Provenance: each value below was estimated by a machine-learned model emulating the named method, and none was calculated or measured. Some random noise has been added.

Entry for the boron-bismuth pair (B_La–Bi_O) in A-La2O3: ML-HSE complex binding energy for neutral defects (> 0 is attractive) = 2.1 eV.
Q: What is the ML-r²SCAN work of adhesion (energy per area to part the interface into relaxed surfaces, leaving the impurity where the energy is lower) for the ruthenium(0001)-on-BaO-terminated cubic perovskite-type barium stannate (001) interface carrying an amount of C equivalent to 0.76 ML (remark: not checked against measurements)? A: 1.0 J/m^2.
For the antimony(0001)/Nb-terminated aluminium diboride-type niobium diboride (0001) junction incorporating F at a dose of 4.6e14 cm^-2 (remark: not checked against measurements), the relaxed work of separation (cost per unit area of detaching the film, with the impurity on the more favourable face) at the ML-r²SCAN level of theory is 0.9 J/m^2.
Within the ML-r2SCAN+rVV10 approximation, the work of separation after relaxation for a film of nickel monoaluminide (110) on N-terminated ε-Fe2N-type ditantalum nitride (-12-11) with 0.88 ML of F at the interface (remark: this method has passed no lab check, and failed one on pairs that react) takes the value 0.61 J/m^2.
